ML estimates for possibly hypothetical materials:

When Gd$_{3}$N$_{2}$S [P$\bar{3}$m1] is calculated with ML-r2SCAN, the heat of formation is -2.0 eV per atom.

We ran ML-r2SCAN on La4Mg9Zn3N12 [P21] and found that its heat of formation is -0.9 eV per atom.

We ran ML-r2SCAN on HfAg$_{2}$O$_{5}$ [Pm] and found that its heat of formation is -1.4 eV per atom.

When AuCuTiZr [P4mm] is calculated with ML-r2SCAN, the heat of formation is -0.3 eV per atom.